Predictions of a model fitted to DFT for real and hypothetical materials (not first-principles results):

PdB (space group I41/amd, #141) by ML-DFT-r2SCAN -> elastic constant (C12) 164 GPa
BaTeO3 (barium tellurite) (space group P21/c, #14) by ML-r2SCAN+U -> elastic constant (C12) 25 GPa
Bi4Pd3GaBa2 (space group P-4m2, #115) by ML-r2SCAN+rVV10 -> elastic constant (C12) 52 GPa
TiTb2B6 (space group Pbam, #55) by ML-DFT-r2SCAN -> elastic constant (C12) 67 GPa
C15H17AgN2Se2S (space group P-1, #2) by ML-r2SCAN+rVV10 -> elastic constant (C12) 8 GPa
Be7B4S13 (space group C2/c, #15) by ML-r2SCAN+rVV10 -> elastic constant (C12) 42 GPa
Ga2AuSr (space group Cmcm, #63) by ML-DFT-r2SCAN -> elastic constant (C12) 34 GPa
Mo2YN5 (space group P-1, #2) by ML-DFT-r2SCAN -> elastic constant (C12) 95 GPa
Ir3NiBa2Ge4 (space group P-4m2, #115) by ML-DFT-r2SCAN -> elastic constant (C12) 69 GPa
BeN2 (beryllium dinitride) (space group P21/c, #14) by ML-DFT-r2SCAN -> elastic constant (C12) 86 GPa
Mg3Ni (space group P4/mmm, #123) by ML-DFT-r2SCAN -> elastic constant (C12) 42 GPa
CoOHCl (space group P63mc, #186) by ML-r2SCAN+rVV10 and r2SCAN -> elastic constant (C12) 43 GPa
Ga6Cd4O12Te (space group I-43m, #217) by ML-DFT-r2SCAN -> elastic constant (C12) 96 GPa
SrRh2Ga5 (space group Immm) by ML-DFT-r2SCAN -> elastic constant (C12) 59 GPa
Sc4Gd4O11 (space group Pbam, #55) by ML-r2SCAN+U -> elastic constant (C12) 100 GPa
Cu3RuSr2Si4 (space group P-4m2, #115) by ML-DFT-r2SCAN -> elastic constant (C12) 45 GPa
Ti11Sb6O24 (space group I4/mmm, #139) by ML-DFT-r2SCAN -> elastic constant (C12) 74 GPa
ScFe2InP (space group I4mm) by ML-DFT-r2SCAN -> elastic constant (C12) 92 GPa
MgCo2Fe (space group I4/mmm, #139) by ML-DFT-r2SCAN -> elastic constant (C12) 84 GPa
Ga2Mg5Si (space group I4/mcm, #140) by ML-DFT-r2SCAN -> elastic constant (C12) 36 GPa
Cu3Ba6O2 (space group I4/mmm, #139) by ML-r2SCAN+rVV10 -> elastic constant (C12) 22 GPa
CuGa3LaRb12PBr16 (space group P-1, #2) by ML-r2SCAN+rVV10 -> elastic constant (C12) 9 GPa
Si4Ca3 (space group C2221, #20) by ML-DFT-r2SCAN -> elastic constant (C12) 29 GPa
RhNi2Si6 (space group Cmmm, #65) by ML-DFT-r2SCAN -> elastic constant (C12) 124 GPa
BY2RhAl3Si2 (space group R-3m) by ML-DFT-r2SCAN -> elastic constant (C12) 67 GPa
MgCu2GeSeS3 (space group Cm, #8) by ML-DFT-r2SCAN -> elastic constant (C12) 44 GPa
B4H6N6O3 (space group C2/c, #15) by ML-r2SCAN+rVV10 -> elastic constant (C12) 30 GPa
MgGe3 (space group Pm-3m, #221) by ML-DFT-r2SCAN -> elastic constant (C12) 55 GPa
ZnDy2As2 (space group P63/mmc, #194) by ML-DFT-r2SCAN -> elastic constant (C12) 58 GPa
BiCoNb (space group F-43m, #216) by ML-DFT-r2SCAN -> elastic constant (C12) 108 GPa
V6FeBi (space group Pm-3) by ML-DFT-r2SCAN -> elastic constant (C12) 80 GPa
Fe4SrC3 (space group P4/mmm, #123) by ML-DFT-r2SCAN -> elastic constant (C12) 92 GPa